Machine-learning estimates, not calculations

According to surrogate HSE06, the Fe_i-N_i complex in α-quartz GeO2 (P3121) has a neutral complex dissociation energy of 2.61 eV.
At the ML-estimated HSE06 level, one Nb atom in place of a host Hf atom adjacent to In on the Hf sublattice in baddeleyite-type HfO2 shows a pair binding energy (In_Hf(0) + Nb_Hf(+1) → In_Hf–Nb_Hf(+1)) of 0.12 eV.
At the ML-estimated HSE06 level, Cl on O's site next to Na on Ga's site in β-Ga2O3 shows a binding energy (positive if they attract) (Cl_O(+1) + Na_Ga(0) → Cl_O–Na_Ga(+1)) of 0.82 eV.
At the ML-predicted HSE06 level, Ag on Si's site next to Ge on Si's site in Si-I shows a binding energy (positive if they attract) (between neutral defects) of 0.11 eV.
According to ML-estimated HSE06, O substituting for N directly beside Sb at a site normally held by B in h-BN has a binding energy (positive if they attract) (O_N(+1) + Sb_B(+2) → O_N–Sb_B(+3)) of -1.85 eV.
According to surrogate HSE06, W at a site normally held by Ga paired with interstitial N at nearest-neighbour distance in CuAu-I ordered InGaAs2 (P-4m2) (an ordered alloy) has a fixed-charge binding energy (q = 0) of 0.92 eV.
According to surrogate HSE06, Y on Zr's site next to interstitial C in monoclinic ZrO2 has a fixed-charge binding energy (q = +3) of 1.15 eV.
According to ML-predicted HSE06, C on Mg's site next to O on Mg's site in MgO (Fm-3m) has a fixed-charge binding energy for C_Mg(0) + O_Mg(-2) → C_Mg–O_Mg(-2) of 3.83 eV.
According to ML-HSE06, a Zr atom occupying an Al site next to a Cr_i interstitial in wurtzite AlN (P63mc) has a reaction energy gain for Zr_Al(+1) + Cr_i(+3) → Zr_Al–Cr_i(+4) of -1.44 eV.
At the estimated HSE06 level, the first-neighbour pair formed by an extra Na atom between lattice sites and one N atom in place of a host O atom in zircon, ZrSiO4 shows a binding energy for N_O(+5) + Na_i(+1) → N_O–Na_i(+6) of -1.32 eV.
According to estimated HSE06, the Al_In-Al_In pair in zinc-blende InP has a reaction energy gain for Al_In(0) + Al_In(0) → Al_In–Al_In(0) of -0.1 eV.
According to ML-predicted HSE06, the nearest-neighbour configuration of an extra Fe atom between lattice sites and the Sb-on-Ti substitution in rutile TiO2 (P42/mnm) has a neutral complex dissociation energy of 0.04 eV.
According to estimated HSE06, Sc on the Si site next to Y on the Si site in quartz (SiO2) (P3221) has a binding energy of the complex formed via Sc_Si(0) + Y_Si(0) → Sc_Si–Y_Si(0) of 1.23 eV.
At the estimated HSE06 level, F on O's site next to interstitial C in wurtzite ZnO (P63mc) shows a binding energy evaluated at the valence band's top of -1.1 eV.
According to ML-predicted HSE06, Mo on the Ge site next to N at a Ge site in diamond-cubic Ge (Fd-3m) has a binding energy, neutral complex from neutral partners of 1.5 eV.
At the estimated HSE06 level, Cd on the Ga site next to a N_i interstitial in wurtzite GaN (P63mc) shows a binding energy (Fermi level at the valence band's top) of 1.76 eV.